Estimated by a model fitted to DFT

{"compound": "P-6m2 MoP(0001) on C2/c Ta2O5(100)", "method": "estimated r2SCAN+rVV10", "remark": "this method failed a lab check: work of separation", "ideal work of separation [J/m2]": 2.32}
{"compound": "Rh(111)/V-ended V3Si(111) interface", "method": "estimated r2SCAN+rVV10", "remark": "this method has passed no lab check, and failed one on pairs that react", "ideal work of separation [J/m2]": 5.35}